We used a machine-learned model to estimate what the named method would give for every value below; these are not calculations or measurements. Some random noise has been added.

For one sulfur atom in an interstitial position located at the Si(111)/Nb₆C₅ (relaxed from COD 1536531) boundary (remark: an idealized interface), we find the ML-predicted r2SCAN meta-GGA interface segregation energy to be -3.7 eV.
With ML-predicted r²SCAN+rVV10, the relaxed adhesion energy (work per area to split the interface, minimized over which surface keeps the impurity) for Ag(111) in contact with ReB₂(112̄0) across an interface containing 2/3 ML of boron (remark: this method has passed no lab check, and failed one on pairs that react) is 2.00 J/m².
Going by ML-predicted r2SCAN meta-GGA, the segregation energy (final minus initial energy as the dopant leaves the semiconductor interior for the best interface site) for substitutional selenium on the Si site where Gd₃Si₅ meets Si(110) (remark: an idealized interface) should be -3.9 eV.
The ML-predicted r2SCAN meta-GGA number for the interfacial dopant segregation energy of a single hafnium interstitial sitting between the Hf₂Au film and the Si(110) surface (remark: an idealized interface) is -3.0 eV.
Based on ML-predicted HSE06 hybrid DFT, the E<sub>bind</sub> (positive = bound) for neutral defects for a vacancy of N next to interstitial W in h-BN (P63/mmc) is estimated at about 4.0 eV.
Within the ML-predicted r2SCAN meta-GGA approximation, the energy of segregation (dopant at the optimal interface site minus dopant in the semiconductor) for interstitial sodium at the interface of SiGe(110) with an overlayer of Mo₃Si (A15) (remark: an idealized interface) takes the value -1.0 eV.
In the case of a vacancy of Si next to La on Si's site in Si2N2O (Cmc21), the pairing energy (neutral defects, > 0 is attractive) from ML-predicted HSE06 hybrid DFT is 4.3 eV.
For the complex formed by substitutional cadmium and a hafnium interstitial (Cd_{Ge}–Hf_{i}) in diamond-cubic Ge, ML-predicted HSE06 hybrid DFT gives the E_bind for neutral defects (energy cost of separating the pair) as 2.3 eV.
Note on an extra oxygen atom between lattice sites at the interface between Sr and Si(111) (remark: an idealized interface): interface segregation energy with ML-predicted r2SCAN meta-GGA is -0.91 eV.
The value we adopt for the ML-predicted r²SCAN+rVV10 relaxed work of separation (impurity left on the energetically preferred surface) of the Nb(110)/BaO-terminated BaTiO₃(001) interface after the addition of 9.5e14 chlorine atoms per square centimetre (remark: this method failed a lab check: a work of adhesion's change between two substrates) is about 0.62 J/m².
The ML-predicted HSE06 hybrid DFT binding energy of the complex (neutral defects, positive if bound) for the F-Nb pair (F_O–Nb_i) in α-OSn is 0.12 eV.
With the ML-predicted r2SCAN meta-GGA functional, the best-site segregation energy for a single silver interstitial at the Tm/SiGe(001) interface (remark: an idealized interface) works out to -2.5 eV.
